Estimated by a model fitted to DFT

We ran ML-HSE06 on an extra, interstitial O atom beside an extra, interstitial C atom in monoclinic ZrO2 and found that its binding energy (positive if they attract) (C_i(+1) + O_i(-2) → C_i–O_i(-1)) is 1.06 eV.
When As at a site normally held by O with As substituting for O as its nearest neighbour in rutile SnO2 in P42/mnm is calculated with estimated HSE06, the binding energy (positive if they attract) (As_O(+1) + As_O(+1) → As_O–As_O(+2)) is 2.43 eV.
We ran ML-estimated HSE06 on a Mn atom occupying a Si site next to a Cl atom at an interstitial site in 3C-SiC and found that its binding energy for Mn_Si(+1) + Cl_i(+1) → Mn_Si–Cl_i(+2) is 0.5 eV.
We ran ML-estimated HSE06 on a single Li interstitial next to one Sb atom in place of a host Si atom in c-Si and found that its energy lowering upon pairing, Sb_Si(+1) + Li_i(+1) + 2 e⁻ → Sb_Si–Li_i(0) is -0.1 eV.